* GaIrV6 in No. 200: ML-r²SCAN R at the reflectance dip 55.1 %
* BiIn3Sn in No. 12: ML-r2SCAN+rVV10 R at the reflectance dip 78.1 %
* CaHfRh2Zn in I-4m2: ML-r²SCAN R at the reflectance dip 44.8 %
* YCuCd in P-62m: ML-r²SCAN R at the reflectance dip 47.8 %
* Hf3OY8 in No. 166: ML-r2SCAN+rVV10 R at the reflectance dip 49.8 %
* La5Sb6Y in No. 12: ML-r2SCAN+rVV10 R at the reflectance dip 35.2 %
* AgCeOP in No. 129: ML-r²SCAN R at the reflectance dip 31.7 %
* CdHgTe2 in No. 115: ML-r²SCAN R at the reflectance dip 29.6 %
* Y2Si in Cmce: ML-r²SCAN R at the reflectance dip 42.5 %
* MgY2 in No. 139: ML-r²SCAN R at the reflectance dip 50.3 %
* Cu2Li2Sn2Sr in No. 166: ML-r²SCAN R at the reflectance dip 21.5 %
* Ti4Cd2O in Fd-3m: ML-r²SCAN R at the reflectance dip 47.5 %